Machine-learning estimates (not calculations)

With ML-GW (G₀W₀@HSE06), we obtain for Ba3CaNi4O12 [Cmmm] a predicted band gap E<sub>g</sub> of 3.15 eV.
Calculations on oxygen diffusion via vacancies in Ca6 O8 Pd1 [Fm-3m, cubic] (ion charge: -2, path: the easiest) with ML-HSE06 on a learned potential's paths yield an activation energy for migration of 1.87 eV.